Values estimated by a neural network for known or invented materials (not calculations)

Calculations on Bi₅N₄F (space group Immm) with ML-DFT-r2SCAN yield a predicted energy band gap of 0.00 eV. Calculations on K₂InCrCl₆ (space group Fm3̄m) with ML-r2SCAN+U+rVV10 yield a hole effective mass mh* of 0.67 m₀. With ML-r2SCAN+rVV10 with HSE06 band edges, we obtain for the SrHCl(001)/SrCaSn(100) heterojunction a valence-band edge of the film above that of the substrate of -4.70 eV. Calculations on La₃As₄ (space group P1̄) with ML-r2SCAN+rVV10 yield a predicted energy band gap of 0.00 eV. Calculations on a neutral C-site vacancy (VC) in Ti₅CIn₄ (space group R3̄m) (C-rich chemical potentials) with ML-DFT-r2SCAN yield a defect formation energy of 2.68 eV. With ML-r2SCAN+rVV10 with HSE06 band edges, we obtain for CaMg₂Bi₂(0001) with a VIr₃(111) overlayer (remark: this method failed a lab check) an electron injection barrier of 0.36 eV. With ML-r2SCAN+rVV10, we obtain for glassy Hf₀.₇Sc₀.₃O₁.₅₈₆N₀.₁₇₆ (remark: a learned potential made the glass) a per-atom formation energy of -3.54 eV per atom. With ML-r2SCAN+rVV10 with HSE06 band edges, we obtain for Mg incorporated on the Ga sublattice (MgGa) in CuGa₃As₂Te₂ (space group P4̄m2) (defect formation energy minimized over growth conditions) (remark: further charges may be stable) a formation energy for EF in the middle of the band gap of 0.36 eV. With ML-r2SCAN+rVV10 with HSE06 band edges, we obtain for TiTe₂/1L SnSe (remark: this method failed a lab check) an electron injection barrier of 1.42 eV. With ML-DFT-r2SCAN, we obtain for ZrAsSe (space group Immm) an electrical resistivity at 300 K of 43.6 μΩ-cm. Calculations on FeCoB₄ (space group Pmc2₁) with ML-DFT-r2SCAN yield a bulk modulus of 295 GPa. With ML-r2SCAN+D3, we obtain for amorphous Ge38Si8Te39Se15 (remark: a learned potential made the glass) a ΔE_form of 0.00 eV per atom. Calculations on Nb incorporated on the Ti sublattice (NbTi) in ordered Hf₀.₅Ti₀.₅O₂ (space group P1̄) with ML-DD-RSH-CAM (remark: further charges may be stable) yield a (0/+1) CTL above the VBM of 4.51 eV. With ML-r2SCAN with HSE06's shift, we obtain for amorphous Zr84Ge12Te4 oxide (remark: a learned potential made the glass; this method failed a lab check) a predicted optical band gap Eg from the Tauc plot of 4.86 eV. With ML-r2SCAN+rVV10 with HSE06 band edges, we obtain for YPtSb(100) with a TiAl₃(001) overlayer (remark: this method failed a lab check) an electron injection barrier of 0.72 eV. With ML-DFT-r2SCAN, we obtain for Cs3AcAs2O6 (space group C2/m) a low-frequency dielectric constant of 10.4.